Estimated by a model fitted to DFT

crystal	functional	work of separation W_sep [J m⁻²]
TiAlN2(001) [rock salt (100)] grown on Ti5Si4(001)	estimated r2SCAN+rVV10	3